{"formula": "Si0.62Ta0.19Sr0.19OxNy glass (N/(N+O) = 0.2)", "xc": "ML-HSE06", "remark": "a learned potential made the glass", "predicted band gap (tail states included) [eV]": 3.95}
{"formula": "As39Ga8S44Si9 glass", "xc": "ML-HSE06", "remark": "a learned potential made the glass", "predicted band gap excluding tail states [eV]": 2.26}
{"formula": "Ga25S67Si8 glass", "xc": "ML-r2SCAN+D3", "remark": "a learned potential made the glass", "predicted band gap excluding tail states [eV]": 2.27}
{"formula": "amorphous Ge37Si6Se57", "xc": "ML-r2SCAN+D3", "remark": "a learned potential made the glass", "predicted band gap excluding tail states [eV]": 1.69}
{"formula": "Ga0.9Al0.1OxNy glass (N/(N+O) = 0.3)", "xc": "ML-r2SCAN", "remark": "a learned potential made the glass", "predicted band gap (tail states included) [eV]": 2.44}
{"formula": "amorphous Si39La35Ir26 oxide", "xc": "ML-r2SCAN", "remark": "a learned potential made the glass", "predicted band gap (tail states included) [eV]": 3.15}
{"formula": "amorphous Y40Si30Al18Ti12 oxide", "xc": "ML-r2SCAN", "remark": "a learned potential made the glass", "predicted band gap (tail states included) [eV]": 3.53}
{"formula": "Sb5Se78Si12Te5 glass", "xc": "ML-HSE06", "remark": "a learned potential made the glass", "predicted band gap excluding tail states [eV]": 2.08}
{"formula": "Si0.6La0.3Y0.1OxNy glass (N/(N+O) = 0.26)", "xc": "ML-HSE06", "remark": "a learned potential made the glass", "predicted band gap (tail states included) [eV]": 4.47}
{"formula": "amorphous TiO2/Ta2O5-doped SiO2 (5.1 mol% TiO2 and 2 mol% Ta2O5)", "xc": "ML-r2SCAN", "remark": "a learned potential made the glass", "predicted band gap (tail states included) [eV]": 4.27}
{"formula": "amorphous Ti41Si32La27 oxynitride with 26% N", "xc": "ML-r2SCAN", "remark": "a learned potential made the glass", "predicted band gap (tail states included) [eV]": 2.41}
{"formula": "amorphous Si47Y36Ti17 oxynitride with 23% N", "xc": "ML-HSE06", "remark": "a learned potential made the glass", "predicted band gap (tail states included) [eV]": 3.56}
{"formula": "Al3Ga6Ge59Se32 glass", "xc": "ML-HSE06", "remark": "a learned potential made the glass", "predicted band gap excluding tail states [eV]": 1.67}
{"formula": "As16Ge22Se62 glass", "xc": "ML-r2SCAN+D3", "remark": "a learned potential made the glass", "predicted band gap excluding tail states [eV]": 1.73}
{"formula": "amorphous Ga35Ge7S58", "xc": "ML-HSE06", "remark": "a learned potential made the glass", "predicted band gap excluding tail states [eV]": 2.95}
{"formula": "As23Ge13S45Se19 glass", "xc": "ML-HSE06", "remark": "a learned potential made the glass", "predicted band gap excluding tail states [eV]": 2.72}
{"formula": "Mg0.43Si0.4La0.17O1.485 glass", "xc": "ML-HSE06", "remark": "a learned potential made the glass", "predicted band gap (tail states included) [eV]": 5.51}
{"formula": "Ga0.95Ti0.05OxNy glass (N/(N+O) = 0.31)", "xc": "ML-r2SCAN", "remark": "a learned potential made the glass", "predicted band gap (tail states included) [eV]": 2.37}
{"formula": "amorphous Ge22Te13Si17Se48", "xc": "ML-r2SCAN+D3", "remark": "a learned potential made the glass", "predicted band gap excluding tail states [eV]": 1.64}
{"formula": "Ge4Sb25Se23Si20Te28 glass", "xc": "ML-r2SCAN+D3", "remark": "a learned potential made the glass", "predicted band gap excluding tail states [eV]": 1.32}
{"formula": "Ga19Ge24Se12Te45 glass", "xc": "ML-HSE06", "remark": "a learned potential made the glass", "predicted band gap excluding tail states [eV]": 1.55}
{"formula": "amorphous Si47Mg27Y26 oxide", "xc": "ML-HSE06", "remark": "a learned potential made the glass", "predicted band gap (tail states included) [eV]": 5.60}
{"formula": "Ge21Te79 glass", "xc": "ML-r2SCAN+D3", "remark": "a learned potential made the glass", "predicted band gap excluding tail states [eV]": 0.92}
{"formula": "Si0.91Ta0.09OxNy glass (N/(N+O) = 0.22)", "xc": "ML-r2SCAN", "remark": "a learned potential made the glass", "predicted band gap (tail states included) [eV]": 2.72}
{"formula": "Al0.53Si0.39Y0.08O1.695 glass", "xc": "ML-r2SCAN", "remark": "a learned potential made the glass", "predicted band gap (tail states included) [eV]": 4.48}
{"formula": "Si0.97Ta0.03OxNy glass (N/(N+O) = 0.12)", "xc": "ML-HSE06", "remark": "a learned potential made the glass", "predicted band gap (tail states included) [eV]": 4.57}
{"formula": "amorphous Si76Ta24 oxynitride with 32% N", "xc": "ML-r2SCAN", "remark": "a learned potential made the glass", "predicted band gap (tail states included) [eV]": 2.40}
{"formula": "As32Ga8Ge21Se9Te30 glass", "xc": "ML-HSE06", "remark": "a learned potential made the glass", "predicted band gap excluding tail states [eV]": 1.50}
{"formula": "Si0.39Sr0.3Al0.25Ti0.06OxNy glass (N/(N+O) = 0.34)", "xc": "ML-r2SCAN", "remark": "a learned potential made the glass", "predicted band gap (tail states included) [eV]": 2.70}
{"formula": "Si0.61La0.22Sc0.17O1.805 glass", "xc": "ML-HSE06", "remark": "a learned potential made the glass", "predicted band gap (tail states included) [eV]": 5.77}
{"formula": "Ge10S34Sb7Te49 glass", "xc": "ML-r2SCAN+D3", "remark": "a learned potential made the glass", "predicted band gap excluding tail states [eV]": 1.18}
{"formula": "Ge16S75Sb9 glass", "xc": "ML-r2SCAN+D3", "remark": "a learned potential made the glass", "predicted band gap excluding tail states [eV]": 2.15}